These calculated values have been blurred a little, so none is exact

wurtzite aluminium nitride, B(Al)-Be(Al) pair
functional: approximate HSE
remark: the host may rearrange around B_Al–Be_Al(+1)
pair binding energy (positive means attraction) for B(Al)^{+1} + Be(Al)^{0} ⇌ (B(Al)-Be(Al))^{+1}: 0.12 eV